All results below come from a machine-learned surrogate that estimates what the named method would give; none is a calculation or measurement. Some random noise has been added.

Q: What is the estimated r2SCAN interface segregation energy (referenced to the dopant inside the semiconductor, negative if the best interface site attracts it) for an interface between Sb and Si(111) containing one Bi atom in place of a host Si atom (remark: an idealized interface)? A: about -1.39 eV.
We consider a film of Sn(100) on Al-ended V2AlC(0001) (211 MAX structure) with Ti at 3.5 atoms per nm² at the interface (remark: this method has passed no lab check, and failed one on pairs that react), for which the estimated r2SCAN+rVV10 interfacial work of separation is about 2.30 J/m².
Based on estimated r2SCAN, the interfacial work of separation for TiAl(101) bonded to TaB(111) (CrB structure) with C at a coverage of 3/4 ML in between (remark: not checked against measurements) is estimated at about 3.8 J/m².
For the S_i defect held at the vacancy-dopant cluster BV in Si (remark: all defects neutral), estimated HSE06 gives the stepwise interstitial binding energy as about 5.55 eV.
Checked the estimated HSE06 defect binding energy (pair and separate parts all uncharged, positive means bound) for the Zn interstitial paired with S at an interstitial site at nearest-neighbour distance in SiGe, ordered as zinc blende (the real alloy is random) and got about 1.2 eV.
In this work, the relaxed work of adhesion for RhSi(001) (FeSi structure) covered first with 9.2 atoms/nm² of F and then with Au(111) (remark: this method has passed no lab check, and failed one on pairs that react) at the estimated r2SCAN+rVV10 level is 0.33 J/m².
Entry for the MgSe2V complex in germanium (remark: all defects neutral): estimated HSE06 overall binding energy = 6.19 eV.
Entry for Pt at an interstitial site located at the Si(110)/Y2Au boundary (remark: an idealized interface): estimated r2SCAN bulk-to-interface segregation energy = -2.3 eV.
